These calculated values have been blurred a little, so none is exact

ZrO2 (space group P21/c), F migration by the vacancy mechanism, monoclinic, on O's site, paired with a vacancy of O, charge +3 by approximate HSE06 (remark: The guest and the vacancy have formal charges of one sign, so they may repel, and be kept together only by the definition) -> migration barrier (within the (1 0 0) plane) 1.93 eV
wurtzite AlN (space group P63mc), nearest-neighbour configuration of an empty N lattice site and B on the Al sublattice by approximate HSE06 (remark: B_Al–v_N can rearrange into a lower defect) -> complex binding energy for total charge -1 0.42 eV